Machine-learning estimates, not calculations

- zinc-blende GaP, Mg_Ga-Mo_Ga complex: surrogate HSE06 binding energy for E_F pinned at mid-gap 0.44 eV
- tetragonal SrTiO3, Be on Sr's site next to interstitial Cr: ML-predicted HSE06 charge-conserving binding energy for Be_Sr(+1) + Cr_i(+3) + h⁺ → Be_Sr–Cr_i(+5) 1.2 eV
- anatase TiO2, nearest-neighbor pair of a H atom at an interstitial site and P at a Ti site: ML-predicted HSE06 pair binding energy for a Fermi level at the conduction band's bottom 0.61 eV
- zinc-blende GaSb, substitutional Si on the Sb site and Cl substituting for Sb side by side: estimated HSE06 fixed-charge binding energy (q = 0) 0.26 eV
- 4H-SiC [P63mc], N on C's site next to interstitial Cr: ML-predicted HSE06 neutral-state association energy 1.27 eV
- monoclinic HfO2 [P21/c], Li_i-Na_i complex: ML-HSE06 complex binding energy, Li_i(-1) + Na_i(+1) → Li_i–Na_i(0) 0.65 eV
- Hf0.5Zr0.5O2 in hafnia's polar orthorhombic form, with Hf and Zr in alternate (001) planes, nearest-neighbor pair of interstitial O and Se substituting for O: ML-estimated HSE06 binding energy (positive if they attract) (Se_O(-2) + O_i(-2) → Se_O–O_i(-4)) 0.46 eV
- wurtzite GaN [P63mc], complex of copper at a gallium site and a zinc atom occupying a gallium site: ML-estimated HSE06 binding energy of the complex formed via Cu_Ga(0) + Zn_Ga(0) + h⁺ → Cu_Ga–Zn_Ga(+1) 0.45 eV
- diamond cubic Si [Fd-3m], nearest-neighbour pair of one Pd atom in place of a host Si atom and one P atom in place of a host Si atom: estimated HSE06 charge-conserving binding energy for P_Si(+1) + Pd_Si(0) → P_Si–Pd_Si(+1) 0.54 eV
- CuAu-I ordered InGaAs2 [P-4m2], complex of Sc at a site normally held by Ga and an interstitial H atom at nearest-neighbour separation, an ordered alloy: ML-HSE06 neutral binding energy 0.2 eV
- wurtzite AlN, complex of substitutional Sc on the Al sublattice and an extra, interstitial K atom: ML-predicted HSE06 pair binding energy for a Fermi level at the conduction band's bottom 0.73 eV
- diamond, Ga on the C sublattice adjacent to an interstitial H atom: estimated HSE06 binding energy for Ga_C(-1) + H_i(-1) → Ga_C–H_i(-2) -1.27 eV
- hexagonal La2O3 [P-3m1], Cl occupying one O site in the first coordination shell of Cl on the O sublattice: ML-HSE06 complex binding energy, Cl_O(+1) + Cl_O(+1) → Cl_O–Cl_O(+2) 0.15 eV
- quartz-type GeO2, vacant Ge site and one Zr atom in place of a host Ge atom side by side: ML-estimated HSE06 pair binding energy at total charge -2 1.61 eV
- Ge-I, complex of the Zn-on-Ge substitution and one S atom in place of a host Ge atom at nearest-neighbour separation: ML-estimated HSE06 binding energy (positive if they attract) (S_Ge(+2) + Zn_Ge(-2) → S_Ge–Zn_Ge(0)) 1.73 eV
- alpha-quartz SiO2, magnesium in place of one silicon atom next to an extra, interstitial oxygen atom: ML-HSE06 binding energy (positive if they attract) (between neutral defects) 2.5 eV
- cubic BN, 1NN complex of the Ca-on-B substitution with the Na_i defect: ML-predicted HSE06 energy lowering upon pairing, Ca_B(-1) + Na_i(+1) → Ca_B–Na_i(0) 1.41 eV
- α-Al2O3, substitutional C on the O sublattice paired with a Li atom occupying an Al site: ML-predicted HSE06 energy released by the reaction C_O(+4) + Li_Al(0) → C_O–Li_Al(+4) 5.61 eV
- beta-Ga2O3, C_O-N_O pair: ML-estimated HSE06 binding energy (positive if they attract) (between neutral defects) 1.56 eV
- zinc-blende InP, Ge substituting for In and N occupying one P site on neighbouring sites: surrogate HSE06 binding energy (positive if they attract) (Ge_In(+1) + N_P(0) + e⁻ → Ge_In–N_P(0)) -0.09 eV
- InGaZnO4 [P2/m], Y_Zn substitution beside substitutional Ti on the Zn sublattice, an ordered alloy: ML-estimated HSE06 binding energy (positive if they attract) (Fermi level at the conduction band's bottom) -0.47 eV
- rutile SnO2 [P42/mnm], substitutional Ta on the Sn site directly beside Si occupying one Sn site: estimated HSE06 binding energy for Si_Sn(0) + Ta_Sn(+1) → Si_Sn–Ta_Sn(+1) 0.21 eV
- wurtzite ZnO [P63mc], B_Zn-La_Zn pair: ML-HSE06 energy lowering upon pairing, B_Zn(+1) + La_Zn(+1) → B_Zn–La_Zn(+2) -0.09 eV
- rhombohedral LaAlO3, Ga_La-O_La pair: ML-HSE06 binding energy (positive if they attract) (Ga_La(0) + O_La(-3) → Ga_La–O_La(-3)) 0.73 eV
- bixbyite Y2O3, Al on Y's site next to Be on Y's site: ML-estimated HSE06 binding energy (positive if they attract) (between neutral defects) 0.64 eV
- monoclinic ZrO2 [P21/c], nearest-neighbour configuration of a single In atom replacing Zr and Y substituting for Zr: surrogate HSE06 defect-pair binding energy for In_Zr(-1) + Y_Zr(-1) → In_Zr–Y_Zr(-2) -0.12 eV
- alpha-SnO, C at a site normally held by O next to one H atom in an interstitial position: ML-predicted HSE06 charge-conserving binding energy for C_O(0) + H_i(+1) → C_O–H_i(+1) 0.61 eV
- hafnon, HfSiO4, nearest-neighbour pair of the Hf vacancy and As substituting for O: ML-predicted HSE06 pair binding energy at total charge -4 1.49 eV
- zinc-blende SiGe, W_Si-F_i pair, an ordered alloy: surrogate HSE06 energy released by the reaction W_Si(0) + F_i(-1) → W_Si–F_i(-1) 0.44 eV
- 2H-WSe2, Nb atom occupying a W site next to substitutional Nb on the W sublattice: surrogate HSE06 binding energy with the Fermi level at the conduction band's bottom -0.55 eV
- zircon (ZrSiO4), Al at a site normally held by Si as a nearest neighbour of one Ca atom in place of a host Si atom: estimated HSE06 energy released by the reaction Al_Si(-1) + Ca_Si(-2) → Al_Si–Ca_Si(-3) -0.65 eV